Estimated by a model fitted to DFT

{"compound": "4H-SiC", "system": "complex of the carbon vacancy and a substitutional germanium impurity at the carbon site (V_{C}–Ge_{C})", "method": "ML-estimated HSE06", "binding energy (positive if they attract) (Ge_C(0) + v_C(0) → Ge_C–v_C(0)) [eV]": 1.24}
{"compound": "HfO2", "space_group": "Pca21", "system": "Ag on Hf's site next to Sr on Hf's site", "method": "ML-HSE06", "binding energy (positive if they attract) (Ag_Hf(0) + Sr_Hf(0) → Ag_Hf–Sr_Hf(0)) [eV]": 1.03}
{"compound": "θ-Al₂O₃", "space_group": "C2/m", "system": "complex of the oxygen vacancy and a substitutional strontium impurity at the aluminum site (V_{O}–Sr_{Al})", "method": "estimated HSE06", "binding energy (positive if they attract) (Fermi level at the valence band's top) [eV]": 1.01}